Estimates, from a fitted model

# ML-estimated fundamental gap [eV]
AgEuLaAs$_{6}$S$_{12}$ 1.6
Li$_{0.36}$Na$_{0.64}$Ta$_{3}$Bi$_{4}$O$_{12}$ 3.5
Sb$_{0.95}$Bi$_{0.05}$I$_{3}$ 2.1
Ba$_{0.1}$O$_{30}$Ta$_{11}$Zn$_{1.9}$ 4.3
Al$_{3}$Rb$_{3}$Si$_{7}$S$_{20}$ 4.0
SnFe$_{0.03}$Si$_{0.97}$Te$_{3}$ 0.64
P-1 Sr4PtZr3Se12 1.0
Zn$_{2}$KB$_{3}$O$_{7}$ 4.2